{"formula": "ReSi3P3", "sg": "R3m", "xc": "ML-DFT-r2SCAN", "sum of infrared (IR) band intensities [km/mol]": 1646}
{"formula": "MgZn(CN2)2", "sg": "I-42d, no. 122", "xc": "ML-DFT-r2SCAN", "sum of infrared (IR) band intensities [km/mol]": 7603}
{"formula": "Sr4BeP4O15", "sg": "P-1, no. 2", "xc": "ML-DFT-r2SCAN", "sum of infrared (IR) band intensities [km/mol]": 14916}
{"formula": "Cs2MnSnSe4", "sg": "Fddd, no. 70", "xc": "ML-r2SCAN+rVV10 and r2SCAN", "sum of infrared (IR) band intensities [km/mol]": 804}
{"formula": "beryllium dibromide", "sg": "P-62m, no. 189", "xc": "ML-r2SCAN+rVV10 and r2SCAN", "sum of infrared (IR) band intensities [km/mol]": 962}
{"formula": "KMoO2(PO4)", "sg": "Fddd, no. 70", "xc": "ML-DFT-r2SCAN", "sum of infrared (IR) band intensities [km/mol]": 7926}
{"formula": "SbO(MoO4)", "sg": "P-1, no. 2", "xc": "ML-DFT-r2SCAN", "sum of infrared (IR) band intensities [km/mol]": 10140}
{"formula": "CdBiRuO6", "sg": "P-31c, no. 163", "xc": "ML-r2SCAN and HSE06", "sum of infrared (IR) band intensities [km/mol]": 9416}
{"formula": "Ni(OH)2", "sg": "P-3m1", "xc": "ML-r2SCAN+U+rVV10 and HSE06", "sum of infrared (IR) band intensities [km/mol]": 1813}
{"formula": "Ba3CaRuI6", "sg": "R-3c, no. 167", "xc": "ML-PBEsol+U", "sum of infrared (IR) band intensities [km/mol]": 1258}
{"formula": "Ca2HfSe4", "sg": "I4/mmm, no. 139", "xc": "ML-r2SCAN+rVV10 and r2SCAN", "sum of infrared (IR) band intensities [km/mol]": 3390}
{"formula": "LaYLuS5", "sg": "Cc, no. 9", "xc": "ML-r2SCAN+rVV10 and r2SCAN", "sum of infrared (IR) band intensities [km/mol]": 3531}